Surrogate-model predictions

Task: estimate the surrogate HSE06 hybrid DFT result for N on O's site next to Sc on Hf's site in monoclinic HfO2 (P21/c).
Answer: E_bind (N(O)⁵⁺ + Sc(Hf)⁰ -> (N(O)-Sc(Hf))⁵⁺, positive if bound) 1.49 eV